Approximate values from a learned model for known or invented materials:

monoclinic Hf2VO2(PO4)2 [P2_1/c, #14] by ML-r2SCAN+U shifted to the HSE06 gap → birefringence at 589 nm 0.07
tetragonal Ag2AlSbTe4 [I-4, #82] by ML-r2SCAN+rVV10 shifted to the HSE06 gap → birefringence at 589 nm 0.4
tetragonal ordered K0.5Rb0.5MgP [P4mm, #99] by ML-r2SCAN+rVV10 shifted to the HSE06 gap → birefringence at 589 nm 0.06
CoZr9O20 [P1] by ML-r2SCAN shifted to the HSE06 gap → birefringence at 589 nm 0.16